the cubic calcium pyrotantalate (110)/rhombohedral Bi2Te2Se(0001) heterojunction was studied in ML-r2SCAN+rVV10 with HSE06 band edges, where its valence band step from the substrate to the film equals -0.54 eV. W3Pt/a-HfSiO4 was studied in ML-r2SCAN (remark: a learned potential made the glass), where its W_sep (unrelaxed) equals 1.55 J m-2. Ti3GaRh2 in Cmmm was studied in ML-r2SCAN, where its plasma frequency equals 3.47 eV. Pb3TiO8 in #13 was studied in ML-HSE06 (remark: without LO-TO splitting), where its highest phonon wavenumber at q = 0 (without LO–TO splitting) equals 723 cm⁻¹. the NaxAg1−xTaO3 (x = 0.5)/strontium germanate heterojunction, pseudomorphic on PbZr0.5Hf0.5O3(001) was studied in an ML model of a dielectric-dependent hybrid + spin-orbit coupling (remark: this method failed a lab check), where its conduction band step from the first layer to the second layer equals -1.70 eV. the cubic RuGe(110)/trigonal CuScS2(11-20) heterojunction was studied in ML-r2SCAN+rVV10 with HSE06 band edges, where its valence band step from the substrate to the film equals 0.71 eV. LiTaRuSi in #216 was studied in ML-r2SCAN, where its isotopically pure average lattice thermal conductivity at room temperature (r2SCAN, BTE) equals 24.7 W/m·K. Ho4Te2SeS3 in #7 was studied in ML-DD-r2SCANH with spin-orbit coupling (remark: 4f levels left out), where its estimated bandgap equals 1.59 eV. monolayer molybdenum ditelluride supported on silver(110) was studied in ML-r2SCAN+rVV10, where its Wad (unrelaxed) equals 0.80 J m-2. RbAgPuF6 in #163 was studied in ML-HSE06, where its estimated bandgap equals 3.09 eV. amorphous Sb-Te-As-S (34 at.% Te, 21 at.% As and 10 at.% S, balance Sb) was studied in ML-r2SCAN with HSE06's shift (remark: a learned potential made the glass; this method failed a lab check), where its estimated E_Tauc equals 0.64 eV. Within ML-r2SCAN+rVV10, the (11-3) surface of Ba3La2Sb4 in P21/c is found to have a surface energy σ of 0.73 J m-2. MgAu3Al5 in Imm2 was studied in ML-r2SCAN, where its estimated bandgap equals 0.00 eV. Within ML-r2SCAN+rVV10, the boron nitride (110) (zinc blende structure)/bismuth(0001) interface (remark: this method failed a lab check) is found to have a W_sep of 0.28 J m-2. P21/c Pb2O3(10-1) on F-43m AgI(110) was studied in ML-r2SCAN+rVV10 with HSE06 band edges, where its valence band step from the substrate to the film equals -0.97 eV. Within ML-HSE06 + spin-orbit coupling, the AlxGa1−xSb (x = 0.8125)/CdS0.25Se0.625Te0.125 heterojunction, pseudomorphic on GaSb(110) (remark: this method failed a lab check) is found to have a conduction band step from the first layer to the second layer of -1.21 eV. amorphous Si67B22Te11 oxide was studied in ML-r2SCAN (remark: a learned potential made the glass), where its static relative permittivity equals 4.50. Within ML-r2SCAN+U, Ta2Co4Sn3O15 in Cm is found to have a ΔEf of -2.05 eV/atom. Fd-3m LaMg2(111) on Fm-3m CaO(100) was studied in ML-r2SCAN+rVV10 with HSE06 band edges (remark: this method failed a lab check), where its electron injection barrier equals 1.07 eV. Within ML-HSE06, Al on Zn's site in ZnSnO3 in R-3 (remark: further charges may be stable) is found to have a charge-state transition level (1+/0) referenced to the VBM of 3.38 eV. Ni and Zn on each other's sites in ZrNi2Zn2 in I4/mmm (charge: 0) was studied in ML-r2SCAN, where its formation energy of a close antisite pair equals 0.32 eV. a film of cubic Sc3InN(100) on hexagonal cadmium(10-10) was studied in ML-r2SCAN+rVV10 (remark: this method failed a lab check), where its W_sep equals 1.85 J m-2. Within ML-r2SCAN with HSE06 band edges, O vacancy in Pb5Zr4SnO15 in Cm (in the growth that favours it most) (remark: further charges may be stable) is found to have a formation energy with the Fermi level at midgap of 1.04 eV. Within ML-HSE06, AlSi23C23Sb in #156 is found to have an estimated bandgap of 1.59 eV.